Estimated by a model fitted to DFT

{"formula": "HfZrO4", "sg": "Pc", "case": "As on O's site next to Fe on Hf's site, an ordered alloy", "xc": "ML-predicted HSE", "remark": "shallow levels aren't counted", "triple acceptor level (2−/3−) above E_v [eV]": 3.6}
{"formula": "wurtzite ZnO", "case": "Ag on Zn's site next to B on Zn's site", "xc": "ML-estimated HSE", "remark": "shallow levels aren't counted", "donor level (+/0) above E_v [eV]": 0.84}
{"formula": "monoclinic hafnium dioxide", "case": "Crᵢ–F_O complex", "xc": "ML-estimated HSE", "remark": "shallow levels aren't counted", "transition level (−/3−) above E_v [eV]": 5.65}
{"formula": "alpha-aluminium oxide", "case": "Kᵢ–Ga_O complex", "xc": "ML-HSE", "E_bind for Ga_O⁰ + Kᵢ⁺ -> (Ga_O–Kᵢ)⁺ (> 0 is attractive) [eV]": 0.51}
{"formula": "2H-WSe2", "sg": "P63/mmc", "case": "Cl on Se's site next to interstitial Fe", "xc": "surrogate HSE", "E_bind for Cl_Se⁺ + Feᵢ²⁺ -> (Cl_Se–Feᵢ)³⁺ (> 0 is attractive) [eV]": -0.79}
{"formula": "hafnon (hafnium(IV) silicate)", "case": "Ta_Si–Ge_Si complex", "xc": "estimated HSE", "E_bind for Ge_Si²⁻ + Ta_Si⁰ -> (Ge_Si–Ta_Si)²⁻ (> 0 is attractive) [eV]": 0.7}
{"formula": "cubic carbon (C)", "sg": "Fd3̄m, No. 227", "case": "Niᵢ–Cuᵢ complex", "xc": "ML-predicted HSE", "E_bind for neutral pair from neutral constituents (> 0 is attractive) [eV]": 1.57}
{"formula": "beta-Ga2O3", "sg": "C2/m", "case": "Mn on Ga's site next to interstitial Ni", "xc": "ML-estimated HSE", "E_bind for Mn_Ga⁺ + Niᵢ²⁺ -> (Mn_Ga–Niᵢ)³⁺ (> 0 is attractive) [eV]": -0.71}
{"formula": "elemental silicon (Si)", "case": "Niᵢ–Liᵢ complex", "xc": "estimated HSE", "E_bind for Liᵢ⁺ + Niᵢ⁰ -> (Liᵢ–Niᵢ)⁺ (> 0 is attractive) [eV]": 0.08}
{"formula": "monoclinic ZrO2", "sg": "P21/c", "case": "S on O's site next to interstitial F", "xc": "ML-HSE", "remark": "shallow levels aren't counted", "transition level (6+/5+) above E_v [eV]": 0.33}
{"formula": "aluminium nitride (AlN)", "case": "Mnᵢ–Va_N complex", "xc": "surrogate HSE", "E_bind for Va_N⁺ + Mnᵢ⁺ -> (Va_N–Mnᵢ)²⁺ (> 0 is attractive) [eV]": 0.89}
{"formula": "β-trisilicon tetranitride", "sg": "P6₃/m, No. 176", "case": "Sn_Si–Fe_Si complex", "xc": "estimated HSE", "remark": "shallow levels aren't counted", "transition level (2−/4−) below E_c [eV]": 0.77}
{"formula": "SiO2", "sg": "P3221", "case": "Br migration by the interstitial mechanism, α-quartz, charge -1", "xc": "ML-estimated r²SCAN", "migration barrier [eV]": 0.22}
{"formula": "gallium mononitride (GaN)", "case": "Fᵢ–As_N complex", "xc": "ML-HSE", "remark": "shallow levels aren't counted", "double donor level (2+/+) above E_v [eV]": 0.61}
{"formula": "C-type yttrium(III) oxide", "case": "Va_O–As_O complex", "xc": "ML-estimated HSE", "E_bind for As_O²⁺ + Va_O²⁺ -> (As_O–Va_O)⁴⁺ (> 0 is attractive) [eV]": -0.02}
{"formula": "ZrN", "sg": "Fm-3m", "case": "Hf migration by the vacancy mechanism, rock-salt, on N's site, paired with a vacancy of N", "xc": "surrogate r²SCAN", "migration barrier [eV]": 3.87}
{"formula": "cubic scandium(III) oxide", "case": "Feᵢ–Te_O complex", "xc": "surrogate HSE", "E_bind for neutral pair from neutral constituents (> 0 is attractive) [eV]": 0.53}
{"formula": "germanium (Ge)", "case": "Te_Ge–Bi_Ge complex", "xc": "ML-estimated HSE", "E_bind for Bi_Ge⁺ + Te_Ge²⁺ + 2 e⁻ -> (Bi_Ge–Te_Ge)⁺ (> 0 is attractive) [eV]": 0.33}
{"formula": "gallium monoarsenide (GaAs)", "case": "Beᵢ–C_As complex", "xc": "ML-HSE", "remark": "shallow levels aren't counted", "transition level (+/−) above E_v [eV]": 1.31}
{"formula": "4H-SiC", "sg": "P63mc", "case": "Nb on Si's site next to S on C's site", "xc": "ML-HSE", "E_bind for Nb_Si⁻ + S_C⁺ -> (Nb_Si–S_C)⁰ (> 0 is attractive) [eV]": 1.7}
{"formula": "rutile germanium oxide", "case": "Liᵢ–Hᵢ complex", "xc": "estimated HSE", "E_bind for Hᵢ⁺ + Liᵢ⁺ -> (Hᵢ–Liᵢ)²⁺ (> 0 is attractive) [eV]": -0.21}
{"formula": "monoclinic indium gallium zinc oxide (InGaZnO₄)", "sg": "P2/m, No. 10", "case": "K_Ga–F_O complex, an ordered alloy", "xc": "ML-estimated HSE", "E_bind for F_O⁺ + K_Ga²⁻ -> (F_O–K_Ga)⁻ (> 0 is attractive) [eV]": 1.49}
{"formula": "magnesium monoxide (MgO)", "case": "sodium hopping between interstitial positions, +1 charge state", "xc": "estimated r²SCAN", "migration barrier [eV]": 1.17}
{"formula": "cadmium(II) telluride (CdTe)", "case": "molybdenum hopping between interstitial positions, +4 charge state", "xc": "ML-r²SCAN", "migration barrier [eV]": 1.18}
{"formula": "aluminium arsenide (AlAs)", "case": "calcium hopping between interstitial positions, +2 charge state", "xc": "ML-estimated r²SCAN", "migration barrier [eV]": 1.52}
{"formula": "gallium monophosphide (GaP)", "case": "diffusion of gallium-site tantalum via gallium vacancies, -4 charge state", "xc": "estimated r²SCAN", "migration barrier [eV]": 2.12}